Machine-learning estimates, not calculations

estimated r2SCAN+rVV10 run on Im-3m Mo(110) on R-3m Bi2Te2Se(0001) (remark: this method failed a lab check: work of separation) finished: interface separation energy = 1.82 J/m2
estimated r2SCAN+rVV10 run on beryllium sulfide (110) (F-43m)/rubidium oxide (110) (Fm-3m) interface finished: interface separation energy = 1.22 J/m2
estimated r2SCAN+rVV10 run on cobalt monoboride (210) (Pnma)/calcium monophosphide (10-10) (P-62m) interface (remark: this method failed a lab check: work of separation) finished: interface separation energy = 2.14 J/m2
estimated r2SCAN+rVV10 run on sodium telluride (110) (Fm-3m)/barium iodide (100) (Pnma) interface finished: interface separation energy = 0.32 J/m2